* monoclinic Fr₃RbW₂Br₁₂ (C2/c): ML-HSE06 ε_inf 3.56